{"formula": "Ra3(PO4)2", "sg": "R-3m", "case": "Y on Ra's site", "xc": "ML-DFT-HSE06", "remark": "further charges may be stable", "(0/−1) charge transition level above the VBM [eV]": 6.02}